These calculated values have been blurred a little, so none is exact.

We report the approximate HSE06 binding energy (positive if they attract) (Sb_Ge(+1) + Sn_Ge(0) → Sb_Ge–Sn_Ge(+1)) for Sb on Ge's site next to Sn on Ge's site in diamond-cubic Ge (Fd-3m) as 0.51 eV.
Going by approximate PBE0, the binding energy (positive if they attract) (Mg_In(0) + Zn_In(0) → Mg_In–Zn_In(0)) for a defect pair of a Mg atom occupying an In lattice site and a Zn atom occupying an In lattice site in c-In$_{2}$O$_{3}$ should be about 1.43 eV.
The entry for a defect pair of a Sn atom occupying a Ga lattice site and a F interstitial defect in InGaZnO$_{4}$ (P2/m, alloy in an ordered configuration) (remark: F_i can rearrange into a lower defect) records the approximate PBE0 binding energy (positive if they attract) (Sn_Ga(+1) + F_i(-1) → Sn_Ga–F_i(0)) as about 0.7 eV.
In the approximate r2SCAN description of a defect pair of an Al atom occupying a Ti lattice site and a Mg atom occupying a Ti lattice site in rutile (TiO$_{2}$) (remark: sensitive to the host's soft mode), the binding energy (positive if they attract) (Al_Ti(-1) + Mg_Ti(-2) → Al_Ti–Mg_Ti(-3)) is -0.13 eV.
[approximate HSE06] The binding energy (positive if they attract) (C_As(-1) + Se_As(+1) → C_As–Se_As(0)) for a defect pair of a C atom occupying an As lattice site and a Se atom occupying an As lattice site in GaAs is 0.52 eV.
In approximate HSE06, the binding energy (positive if they attract) (B_Si(0) + Ti_Hf(0) → B_Si–Ti_Hf(0)) associated with a defect pair of a B atom occupying a Si lattice site and a Ti atom occupying a Hf lattice site in zircon-type HfSiO$_{4}$ is 0.14 eV.
In approximate HSE06, the binding energy (positive if they attract) (Fermi level at the conduction band's bottom) associated with a defect pair of an In atom occupying a Cd lattice site and an In atom occupying a Cd lattice site in CdTe is -0.1 eV.
For Ca on Hf's site next to In on Hf's site in monoclinic HfO2 (P21/c) (remark: the host may rearrange around Ca_Hf–In_Hf(-1); the host may rearrange around Ca_Hf(0)), we find the approximate PBE0 binding energy (positive if they attract) (Ca_Hf(0) + In_Hf(-1) → Ca_Hf–In_Hf(-1)) to be about 0.13 eV.
The value we adopt for the approximate PBE0 binding energy (positive if they attract) (C_O(+6) + Zn_In(-1) → C_O–Zn_In(+5)) of C on O's site next to Zn on In's site in bixbyite In2O3 (Ia-3) (remark: C_O–Zn_In(+5) may not be converged; C_O(+6) may not be converged) is about 4.25 eV.
For the binding energy (positive if they attract) (Fermi level at mid-gap) for a defect pair of an In atom occupying a Zn lattice site and a Si atom occupying a Zn lattice site in ZnO, the approximate HSE06 value is -0.86 eV.
As for La on Hf's site next to La on Zr's site in HfZrO4 (Pc, an ordered alloy), the binding energy (positive if they attract) (La_Hf(0) + La_Zr(0) → La_Hf–La_Zr(0)) with approximate r2SCAN comes out at 0.31 eV.
Here the binding energy (positive if they attract) (Fermi level at mid-gap) for Be on Ga's site next to Se on As's site in zinc-blende GaAs (F-43m) is given by approximate HSE06 as about 0.60 eV.
Turning to a defect pair of an Al atom occupying a B lattice site and a Mg atom occupying a B lattice site in h-BN (P6$_{3}$/mmc) (remark: Al_B–Mg_B(+1) has rearranged away from the named sites), the approximate PBE0 binding energy (positive if they attract) (Al_B(0) + Mg_B(+1) → Al_B–Mg_B(+1)) amounts to 1.0 eV.
Property: binding energy (positive if they attract) (F_O(+1) + v_Sc(-3) → F_O–v_Sc(-2)); system: a defect pair of a F atom occupying an O lattice site and a vacant Sc site in C-type Sc$_{2}$O$_{3}$; approximate PBE0 value: 1.2 eV.
Applied to a defect pair of a H interstitial defect and a H interstitial defect in α-quartz SiO$_{2}$, approximate HSE06 gives the binding energy (positive if they attract) (Fermi level at mid-gap) as 0.98 eV.
The entry for a defect pair of a B atom occupying a Mg lattice site and a H interstitial defect in MgO records the approximate r2SCAN binding energy (positive if they attract) (B_Mg(+1) + H_i(-1) → B_Mg–H_i(0)) as 4.1 eV.
The predicted binding energy (positive if they attract) (Hf_Zr(0) + Si_Zr(-2) → Hf_Zr–Si_Zr(-2)) for a defect pair of a Hf atom occupying a Zr lattice site and a Si atom occupying a Zr lattice site in monoclinic ZrO$_{2}$ (P2$_{1}$/c) (remark: some electrons of Hf_Zr–Si_Zr(-2) may be the host's own; some electrons of Si_Zr(-2) may be the host's own), using approximate r2SCAN, is 0.31 eV.
